Estimated by a model fitted to DFT

compound & space group & case & theory & result \\
\hline
monoclinic Ga$_2$O$_3$ & - & K$_{\mathrm{i}}$-Sn$_{\mathrm{Ga}}$ & surrogate DFT-HSE06 & binding energy of the complex (E$_F$ at the CBM, energy cost of separating the pair) -0.38 eV \\
HfO2 & Pca21 & Sc on Hf's site next to Ta on Hf's site & ML-predicted DFT-HSE06 & binding energy of the complex (Fermi level at the host's own trapped hole's level, energy cost of separating the pair) -0.11 eV \\